Formula & Space group & Case & Method & Change in total magnetic moment [μ_B] \\
\hline
CaLa2S4 (calcium lanthanum sulfide) & #62 & neutral Ca vacancy defect, μ_Ca at the Ca-rich limit & ML-DFT-r2SCAN & -0.01 \\
CsHBrF7 & #2 & neutral F vacancy defect, μ_F at the F-rich limit & ML-DFT-r2SCAN & 0.99 \\
SrPtSi & P213 & neutral Sr vacancy, Sr-rich & ML-DFT-r2SCAN & -0.01 \\
LaPdGe2 & Cmcm & neutral La vacancy, La-rich & ML-DFT-r2SCAN & 0.00 \\
Ni16S7 & #217 & neutral Ni vacancy defect, μ_Ni at the Ni-rich limit & ML-DFT-r2SCAN & -0.01 \\
Zn3SiO & #74 & neutral Zn vacancy defect, μ_Zn at the Zn-rich limit & ML-DFT-r2SCAN & -0.01 \\
Y2SiO5 (YSO) & #15 & neutral Si vacancy defect, μ_Si at the Si-rich limit & ML-DFT-r2SCAN & 0.00 \\
Ag3VTe4 & P-43m & neutral V vacancy, V-rich & ML-r²SCAN+rVV10 & 0.99 \\
Cr4AlY6 & #65 & neutral Cr vacancy defect, μ_Cr at the Cr-rich limit & ML-DFT-r2SCAN & 3.22 \\
YPtSn & Pnma & neutral Sn vacancy, Sn-rich & ML-DFT-r2SCAN & 0.00 \\
Na2Cr2O7 (sodium bichromate) & #2 & neutral O vacancy defect, μ_O at the O-rich limit & ML-DFT-r2SCAN & 1.78 \\
ZrTi2Co9 & #166 & neutral Ti vacancy defect, μ_Ti at the Ti-rich limit & ML-DFT-r2SCAN & 2.44 \\